{"compound": "SmBiTe", "space_group": "P4/nmm, no. 129", "method": "ML-r2SCAN", "enthalpy of formation [eV/atom]": -1.27}
{"compound": "Zr₈VZn₁₀Ru", "space_group": "P2₁/c, no. 14", "system": "neutral Zn vacancy defect (Va_{Zn}), Zn-rich", "method": "ML-r2SCAN", "ΔEf [eV]": 1.64}
{"compound": "Tm₃SiGe₂Ir₃S₁₅", "space_group": "P2₁/c, no. 14", "method": "ML-r²SCAN+rVV10", "enthalpy of formation [eV/atom]": -1.12}
{"compound": "Ir₉HgMo₈Bi₂(0001)", "space_group": "R3̄m, no. 166", "method": "ML-r2SCAN", "surface formation energy [J m⁻²]": 0.16}
{"compound": "1L ZrSe₃/Pb(111)", "method": "ML-r²SCAN+rVV10 with HSE06 band edges", "remark": "this method failed a lab check", "electron barrier height [eV]": 0.41}
{"compound": "amorphous Si₀.₄Zn₀.₃₆W₀.₁₅Ge₀.₀₉O₁.₇₉", "method": "ML-r2SCAN", "remark": "a learned potential made the glass", "static k value": 7.39}
{"compound": "KGdTe₂(0001)", "space_group": "R3̄m, no. 166", "method": "ML-r2SCAN", "ionisation energy [eV]": 2.06}
{"compound": "Hg0.375Mg0.625Te/AlAs0.25Sb0.75 on CdTe(110)", "method": "ML-HSE06+SOC", "remark": "this method failed a lab check", "ΔEc (AlAs₀.₂₅Sb₀.₇₅ relative to Hg₀.₃₇₅Mg₀.₆₂₅Te) [eV]": 0.02}
{"compound": "Pb(111)–Li-terminated LiAlO₂(101) interface", "method": "ML-r²SCAN+rVV10 with HSE06 band edges", "electron barrier height [eV]": 2.81}
{"compound": "GaAl₃N₄", "space_group": "P4̄3m, no. 215", "system": "neutral N vacancy defect (VN), N-rich", "method": "ML-r2SCAN", "ΔEf [eV]": 5.77}
{"compound": "PbTiO₃/BaSnO₃ on KTaO₃(001)", "method": "an ML model of a dielectric-dependent hybrid+SOC", "remark": "this method failed a lab check", "ΔEc (BaSnO₃ relative to PbTiO₃) [eV]": -0.38}
{"compound": "sodium ferrite(102)", "space_group": "I4̄2d, no. 122", "system": "from the bulk band edges", "method": "ML-HSE06", "ionisation energy [eV]": 6.34}